Surrogate-model predictions

SrNb₄O₆(001)/In(101) junction by estimated r2SCAN+rVV10 => work of separation 0.92 J/m²
PtTe₂(0001)/BaCu₂Se₂(101) junction by estimated r2SCAN+rVV10 (remark: this method failed a lab check: work of separation) => work of separation 0.45 J/m²
Mo(111)/SiTe₂(0001) junction by estimated r2SCAN+rVV10 => work of separation 2.65 J/m²
Cmcm YGe3(010) on P63/mmc Ta2GaC(0001) by estimated r2SCAN+rVV10 => work of separation 4.72 J/m²
Tb(0001)/SrS(100) junction by estimated r2SCAN+rVV10 (remark: this method failed a lab check: work of separation) => work of separation 0.8 J/m²
Ho(101̄0)/Pd₃Sn(100) junction by estimated r2SCAN+rVV10 => work of separation 4.22 J/m²
BaNb₇O₉(001)/TiRu(100) junction by estimated r2SCAN+rVV10 => work of separation 3.93 J/m²
ScPt(110)/Pd₂B(110) junction by estimated r2SCAN+rVV10 => work of separation 2.64 J/m²
SrZnO₂(001)/Sr₂NI(0001) junction by estimated r2SCAN+rVV10 => work of separation 0.31 J/m²
Ti₂O₃(011̄2)/Nb₃Si(100) junction by estimated r2SCAN+rVV10 => work of separation 3.21 J/m²
Lu(101̄0)/PdSi(011) junction by estimated r2SCAN+rVV10 => work of separation 4.07 J/m²
Pm-3m HoMg(110) on Fdd2 Sr3P4(010) by estimated r2SCAN+rVV10 (remark: this method failed a lab check: work of separation) => work of separation 1.5 J/m²
WSi₂(101)/CaCl₂(100) junction by estimated r2SCAN+rVV10 (remark: this method failed a lab check: work of separation) => work of separation 0.35 J/m²
P21/m Ir4Si5(100) on Fm-3m SrF2(111) by estimated r2SCAN+rVV10 (remark: this method failed a lab check: work of separation) => work of separation 0.61 J/m²
BaS₃(100)/Pr₂O₂S(0001) junction by estimated r2SCAN+rVV10 => work of separation 0.71 J/m²
TiSi₂(010) (Fddd)/Au(110) junction by estimated r2SCAN+rVV10 => work of separation 2.59 J/m²